Values estimated by a neural network for possibly hypothetical materials (not calculations)

LaInO3 (P63cm) by ML-r2SCAN meta-GGA (remark: without LO-TO splitting) => highest Γ-point phonon frequency 610 1/cm
MgAu2GeS4 (I-42m) by ML-r2SCAN meta-GGA (remark: without LO-TO splitting) => highest Γ-point phonon frequency 380 1/cm